Surrogate-model predictions

crystal & method & remark & result \\
\hline
Fm-3m NbC(100) covered by C2/m Ni$_3$Sn$_4$(001) & surrogate r²SCAN+rVV10 & - & ideal work of separation (W$_{sep}$) 1.77 J/m2 \\
Pnma NiGe(101) covered by C2/c Ta$_6$S(001) & surrogate r²SCAN+rVV10 & - & ideal work of separation (W$_{sep}$) 4.72 J/m2 \\
Zr(0001) on wurtzite-structured GaN(11−20) & surrogate r²SCAN+rVV10 & this method failed its lab check & separation work 3.18 J/m2 \\
Cmcm BaPdS$_2$(010) covered by P6$_3$/mmc Ru$_2$B$_3$(10-12) & surrogate r²SCAN+rVV10 & this method failed a lab check: work of separation & ideal work of separation (W$_{sep}$) 1.62 J/m2 \\